Machine-learning estimates for real and hypothetical materials:

Fe<sub>2</sub>MgCs<sub>2</sub>O<sub>6</sub>Br<sub>2</sub> [P4/mmm] was studied in ML-r2SCAN+U, where its average electron effective mass equals 2.57 m_0. Au<sub>6</sub>Ga<sub>3</sub>Ti<sub>3</sub>Sr<sub>4</sub>Ba<sub>11</sub> [Pnma] was studied in ML-r2SCAN+rVV10, where its formation energy per atom equals -0.42 eV per atom. Within ML-r2SCAN+rVV10, V(110) on VB(101) (CrB structure) (remark: this method failed a lab check) is found to have an interfacial work of separation of 5.43 J/m^2. Within ML-r2SCAN, Sn<sub>4</sub>CuNi [P4/mmm] is found to have a plasma frequency of 6.32 eV. Within ML-r2SCAN, CoFeNb<sub>3</sub>N [P2<sub>1</sub>/m] is found to have a formation energy per atom of -0.48 eV per atom. Ti<sub>2</sub>BaSe<sub>5</sub> [P-1] was studied in ML-r2SCAN+D4 (remark: without LO-TO splitting), where its highest phonon wavenumber at q = 0 (without LO–TO splitting) equals 337 cm^-1. Within ML-r2SCAN, WCsSe<sub>4</sub> [I4<sub>1</sub>/a] is found to have a predicted E<sub>gap</sub> of 0.55 eV. Rh<sub>2</sub>Zn<sub>2</sub>ZrF<sub>14</sub> [P2<sub>1</sub>/c] was studied in ML-r2SCAN, where its effective mass of holes equals 20.0 m_0.